Rough figures, taken from calculations and perturbed at random.

This section concerns a nearest-neighbor Ga_Zn–Hf_In pair in InGaZnO4 (P2/m, monoclinic, ordered mixed crystal), whose complex binding energy (positive means attraction) for neutral pair from neutral constituents in approximate DFT-HSE06 is about -0.7 eV.
The complex binding energy (positive means attraction) for neutral pair from neutral constituents obtained with approximate DFT-HSE06 for a nearest-neighbor Ga_In–V_In pair in bixbyite In2O3 is about 0.6 eV.
System: a nearest-neighbor Mg_Ti–V_O pair in anatase TiO2; functional: approximate DFT-HSE06; complex binding energy (positive means attraction) for neutral pair from neutral constituents: 4.94 eV.
Entry for Mg on Si's site next to P on C's site in 4H-SiC (P63mc): approximate DFT-HSE06 complex binding energy (positive means attraction) for neutral pair from neutral constituents = about 3.53 eV.
The short answer is that the approximate DFT-HSE06 complex binding energy (positive means attraction) for neutral pair from neutral constituents for a nearest-neighbor Ga_Hf–Sr_Hf pair in ordered Hf0.5Zr0.5O2 (Pc, monoclinic, ordered mixed crystal) (remark: the host may rearrange around Ga_Hf–Sr_Hf(0)) is about 0.96 eV.
We report the approximate DFT-HSE06 complex binding energy (positive means attraction) for neutral pair from neutral constituents for a nearest-neighbor Al_La–Al_La pair in hexagonal La2O3 (P-3m1, trigonal) as about 0.00 eV.
We consider a nearest-neighbor C_N–C_N pair in wurtzite GaN (P6_3mc, hexagonal), for which the approximate DFT-HSE06 complex binding energy (positive means attraction) for neutral pair from neutral constituents is 0.6 eV.
Question: For a nearest-neighbor Cl_O–F_O pair in B4 ZnO, what is the complex binding energy (positive means attraction) for neutral pair from neutral constituents in approximate DFT-HSE06? Answer: about -0.34 eV.
The approximate DFT-HSE06 functional places the complex binding energy (positive means attraction) for neutral pair from neutral constituents for a nearest-neighbor Be_Ga–H_i pair in monoclinic Ga2O3 at about 3.4 eV.
In the case of a nearest-neighbor V_O–V_O pair in m-HfO2, the complex binding energy (positive means attraction) for neutral pair from neutral constituents from approximate DFT-HSE06 is -0.06 eV.
For reference, the approximate DFT-HSE06 complex binding energy (positive means attraction) for neutral pair from neutral constituents for a nearest-neighbor Be_Ga–Se_As pair in zinc-blende GaAs (F-43m, cubic) is 1.78 eV.
For the complex binding energy (positive means attraction) for neutral pair from neutral constituents for P on C's site next to Sc on Si's site in 4H-SiC (P63mc), the approximate DFT-HSE06 value is 3.0 eV.
For a nearest-neighbor Ge_Si–Na_i pair in α-quartz SiO2, the complex binding energy (positive means attraction) for neutral pair from neutral constituents expected from approximate DFT-HSE06 is about 1.59 eV.
With the approximate DFT-HSE06 functional, the complex binding energy (positive means attraction) for neutral pair from neutral constituents for a nearest-neighbor Mg_Si–Mg_Si pair in quartz (SiO2) (P3_221, trigonal) (remark: Mg_Si–Mg_Si can rearrange into a lower defect; the host may rearrange around Mg_Si(0)) works out to 3.76 eV.
With the approximate DFT-HSE06 functional, the complex binding energy (positive means attraction) for neutral pair from neutral constituents for a nearest-neighbor Sn_In–O_i pair in c-In2O3 works out to 0.6 eV.
